Surrogate-model predictions

Within estimated r2SCAN+rVV10, a tetragonal SnO2 (100)/monoclinic ZrMo2O8 (20-1) junction is found to have a W_sep of 0.8 J m⁻².
a tetragonal Ti5Se4 (110)/orthorhombic Cr3C (010) junction was studied in estimated r2SCAN+rVV10, where its W_sep equals 2.9 J m⁻².